Estimates from a network trained on simulations for possibly hypothetical materials (not first-principles results)

With ML-r2SCAN+rVV10, we obtain for the (10-1) surface of Sr4SeTe3 (space group C2/m) (from the bulk band edges) an ionization energy of 4.70 eV.